Approximate values: calculated results with some random noise added.

Evaluating the electron barrier from AlN into Al$_{0.875}$Ga$_{0.125}$N for the AlN/Al$_x$Ga$_{1-x}$N (x = 0.875) heterojunction, pseudomorphic on AlN(10$\bar{1}$0) with approximate HSE06 with spin–orbit coupling gives about -0.2 eV.
This section concerns C substituting for Ge or Si at the interface of Ge grown on Si$_{0.25}$Ge$_{0.75}$(001) (1.59 × 10¹⁴ atoms per square centimeter) (remark: the alloy is an ordered stand-in), whose E$_{rel}$ (Ge site, Si$_{0.25}$Ge$_{0.75}$ interior, main interface site = 0) in approximate r2SCAN is about 0.02 eV.
The approximate HSE06 result for the segregation energy from bulk GaAs of an interstitial hydrogen atom at the interface of Al$_{0.25}$Ga$_{0.75}$As grown on (001)-oriented GaAs (1.56 × 10¹⁴ atoms per square centimeter) is 0.0 eV.
As for the GaN/In$_{0.125}$Al$_{0.125}$Ga$_{0.75}$N heterojunction, pseudomorphic on GaN(0001) (remark: this method failed a lab check: barrier for holes), the hole barrier from GaN into In$_{0.125}$Al$_{0.125}$Ga$_{0.75}$N with approximate HSE06 with spin–orbit coupling comes out at about -0.02 eV.
Using approximate HSE06, we find that the (-/3-) defect level above the top of the valence band for N on O's site next to a vacancy of O in α-Al2O3 (R-3c) (remark: at or just beyond a band edge in HSE06) is 8.76 eV.
The table lists the approximate r2SCAN (0/-) defect level above the top of the valence band for Al on B's site next to Mg on B's site in h-BN (P63/mmc) (remark: Al_B–Mg_B(0) has rearranged away from the named sites; Al_B–Mg_B(-1) is lower with its parts further apart) as about 2.1 eV.
Question: For B migration by the vacancy mechanism in Si (Fd-3m, diamond-cubic, on Si's site, paired with a vacancy of Si, charge -1, unpaired electrons: 2), what is the highest transition state energy for dopant hopping in approximate r2SCAN? Answer: about 2.37 eV.
For a system consisting of nickel hopping between interstitial positions in orthorhombic disilicon dinitride oxide (1+ charge state, unpaired electrons: 1), the approximate r2SCAN upper bound on the migration barrier in the (1 0 0) plane is 2.69 eV.
